X1 oxyorthosilicate-type La2SiO5 (−101)–Bi (0001) interface / ML-r²SCAN+rVV10 with HSE06 band edges / electron barrier 3.26 eV
Fe(110) on NaF(001) (rock salt structure) / ML-r²SCAN+rVV10 with HSE06 band edges / electron barrier 3.39 eV
ilmenite-type MgTiO3 (0001)–V (110) interface / ML-r²SCAN+rVV10 with HSE06 band edges / electron barrier 0.44 eV
lithiophosphate-type Li3PO4 (110)–La (111) interface / ML-r²SCAN+rVV10 with HSE06 band edges / electron barrier 3.02 eV